Approximate values from a learned model for real and hypothetical materials.

ML-RPBE run on Pd₁₂CoCr₂Mn₆Li₃(110) surface in P4/mmm, no. 123 finished: ΔE_H (RPBE) = -0.42 eV
ML-r2SCAN on a learned potential's paths run on Ta-Al compound TaAl₂ in I4/mcm, no. 140, aluminum hopping between interstitial positions, path: the easiest finished: Em = 0.37 eV
ML-r2SCAN+rVV10 with HSE06 band edges run on zirconium(0001) in contact with lanthanum aluminate (10−10) (rhombohedral perovskite type) finished: φBn = 1.21 eV
ML-r2SCAN run on Zr₅RuN₃ (zirconium ruthenium nitride) in P4/mmm, no. 123, (001) face finished: WF = 2.33 eV
ML-PBEsol run on NaGaO₂ (sodium gallium oxide) in P2₁/c, no. 14 finished: K0 = 63 GPa
ML-r2SCAN+rVV10 run on CsLi2TlBr6 in R3 finished: hole effective mass = 4.5 m₀
ML-r2SCAN+rVV10 run on monolayer antimonene on Mo(111) finished: energy per unit area to separate the interface into unrelaxed slabs = 4.08 J/m²
ML-r2SCAN+U run on Nd₂MnO₄ (neodymium manganese oxide) in Cmce, no. 64 (remark: without LO-TO splitting) finished: ω_max(Γ) = 639 cm⁻¹
ML-r2SCAN run on a-Ni₇₄Fe₁₀B₁₆ (remark: a learned potential made the glass) finished: dens. = 8.43 g cm⁻³
ML-HSE06 run on Ni₁₄Ir₃O₁₉ (nickel iridium oxide) in P-3, no. 147 finished: predicted E_gap = 1.38 eV
ML-r2SCAN run on Y10Sc12Sn3Se34S4 in Amm2, (100) surface finished: energy of adsorption of H₂O (r²SCAN meta-GGA) = -1.15 eV
an ML model of a learned potential run on amorphous Al57Mg19La17Si7 oxide finished: dens. = 3.64 g cm⁻³